Estimated by a model fitted to DFT

Within ML-estimated r2SCAN+rVV10, a face-centered cubic Au(100)/hexagonal NiSb(10-11) stack is found to have a work of separation of 2.59 J/m².

Within ML-estimated r2SCAN+rVV10, Ru(0001)/MoC(10−10) (remark: this method has passed no lab check, and failed one on pairs that react) is found to have a work of separation of 5.41 J/m².

Within ML-estimated r2SCAN+rVV10, P-6m2 NbN(10-10) on P-3m1 BaMg2Bi2(0001) (remark: this method failed a lab check: work of separation) is found to have a work of separation of 1.01 J/m².

Al(111)/SnO2-terminated BaSnO3(001) was studied in ML-estimated r2SCAN+rVV10 (remark: this method failed a lab check: a work of adhesion's change between two substrates), where its work of separation equals 2.06 J/m².